ML estimates

Calculations on 1L-WSSe (S side down)/Sb (0001) with ML-r²SCAN+rVV10 with HSE06 band edges (remark: this method failed a lab check) yield a barrier height Φ_Bn of 0.26 eV.
With an ML model of a dielectric-dependent hybrid + spin-orbit coupling, we obtain for the interface of AgNbO3 with BaxPb1−xSnO3 (x = 0.5), (001) orientation, at the in-plane lattice constant of SrTiO3 (remark: this method failed a lab check) a barrier height for holes going from AgNbO3 to Ba0.5Pb0.5SnO3 of 0.63 eV.
Calculations on Ac2Ga2Sb2Se9 (P21, No. 4) with ML-r²SCAN+D4 yield a shear modulus G of 16.4 GPa.
With ML-r2SCAN meta-GGA, we obtain for Ba2Cu3Zn4Ge (P-4m2, No. 115) a ΔH_f of -0.17 eV/atom.
With ML-r2SCAN meta-GGA, we obtain for Ta3BeC (Cmcm, No. 63) a bulk modulus B_0 of 242 GPa.
With ML-r2SCAN meta-GGA, we obtain for PdZn on a BeTe (001) substrate an interfacial energy of 1.00 J m⁻².
With ML-r²SCAN with HSE06's shift, we obtain for a-Hf-P-B-O (cation ratio Hf:P:B = 55:30:15) (remark: a learned potential made the glass; this method failed a lab check) an estimated band gap energy by the Tauc method of 6.03 eV.
Calculations on a Se_Te center in Ag2Al2Te3Se (C2, No. 5) (in the growth that favours it most) with ML-r²SCAN+rVV10 with HSE06 band edges (remark: further charges may be stable) yield a formation energy ΔE_f with the Fermi level at the center of the bandgap of 0.10 eV.